Machine-learning estimates, not calculations

crystal; functional; remark; work of separation per unit area [J/m²]
Ta3N5 (001)/ZnF2 (101) junction; ML-r2SCAN+rVV10; -; 1.24
P-6m2 TaN(10-10) on Fd-3m Ti2C(110); ML-r2SCAN+rVV10; -; 3.14
Pm-3m MgAu(100) on P63/m Nb3Se4(10-10); ML-r2SCAN+rVV10; -; 1.36
NbB (001)/Nb (110) junction; ML-r2SCAN+rVV10; -; 4.44
Pnma HfSi(001) on I4/mmm Mn2Au(001); ML-r2SCAN+rVV10; -; 3.1
Cu15Si4 (100)/SiO2 (001) (P41212) junction; ML-r2SCAN+rVV10; this method failed a lab check: work of separation; 1.38
HoS (100)/TiW (100) [bcc (100)] junction; ML-r2SCAN+rVV10; -; 2.15
TbPO4 (110)/ScAlN2 (100) [wurtzite (11-20)] junction; ML-r2SCAN+rVV10; -; 1.41
Th (111)/Cu (100) junction; ML-r2SCAN+rVV10; -; 2.99
Ni3P (100)/SrMg (110) junction; ML-r2SCAN+rVV10; -; 2.45
LaRh (010)/cubic CdSe (110) junction; ML-r2SCAN+rVV10; this method failed a lab check: work of separation; 1.31
NbIr3 (110)/Hf5Te4 (100) junction; ML-r2SCAN+rVV10; -; 3.86
CaMg2Bi2 (0001)/HfSe2 (0001) junction; ML-r2SCAN+rVV10; -; 0.39
Ir (111)/KMgH3 (110) junction; ML-r2SCAN+rVV10; this method failed a lab check: work of separation; 2.09
B6O (01-12)/NaMgF3 (001) junction; ML-r2SCAN+rVV10; -; 1.24
R-3c AlF3(10-14) on F-43m CuBr(110); ML-r2SCAN+rVV10; -; 0.3